According to ML-r2SCAN with HSE06's shift, amorphous Si44Y44La12 oxynitride with 40% N (remark: a learned potential made the glass; this method failed a lab check) has a predicted Tauc-plot optical bandgap of 4.14 eV.
At the ML-r2SCAN with HSE06's shift level, amorphous Ti62Al25Ta13 oxide (remark: a learned potential made the glass; this method failed a lab check) shows a predicted Tauc-plot optical bandgap of 4.14 eV.
At the ML-r2SCAN with HSE06's shift level, (ZnO)0.53(SnO2)0.3(WO3)0.17 glass (remark: a learned potential made the glass; this method failed a lab check) shows a predicted Tauc-plot optical bandgap of 3.32 eV.
According to ML-r2SCAN with HSE06's shift, (BaO)0.74(MgO)0.26 glass (remark: a learned potential made the glass; this method failed a lab check) has a predicted Tauc-plot optical bandgap of 3.74 eV.
At the ML-r2SCAN with HSE06's shift level, Fe15Ge24Si32S29 glass (at.%) (remark: a learned potential made the glass; this method failed a lab check) shows a predicted Tauc-plot optical bandgap of 1.42 eV.
At the ML-r2SCAN with HSE06's shift level, amorphous Y54Ti34Si12 oxide (remark: a learned potential made the glass; this method failed a lab check) shows a predicted Tauc-plot optical bandgap of 4.52 eV.
At the ML-r2SCAN with HSE06's shift level, amorphous Si62Ag38 oxide (remark: a learned potential made the glass; this method failed a lab check) shows a predicted Tauc-plot optical bandgap of 3.95 eV.
At the ML-r2SCAN with HSE06's shift level, Ge5As10Sb23S62 glass (at.%) (remark: a learned potential made the glass; this method failed a lab check) shows a predicted Tauc-plot optical bandgap of 2.02 eV.
According to ML-r2SCAN with HSE06's shift, (TeO2)0.68(TiO2)0.32 glass (remark: a learned potential made the glass; this method failed a lab check) has a predicted Tauc-plot optical bandgap of 3.56 eV.
According to ML-r2SCAN with HSE06's shift, amorphous Mo87Pb13 oxide (remark: a learned potential made the glass; this method failed a lab check) has a predicted Tauc-plot optical bandgap of 3.91 eV.
At the ML-r2SCAN with HSE06's shift level, (SiO2)0.608(GeO2)0.361(P2O5)0.031 glass (remark: a learned potential made the glass; this method failed a lab check) shows a predicted Tauc-plot optical bandgap of 5.81 eV.
According to ML-r2SCAN with HSE06's shift, amorphous Ti65Zr20Ta15 oxide (remark: a learned potential made the glass; this method failed a lab check) has a predicted Tauc-plot optical bandgap of 4.14 eV.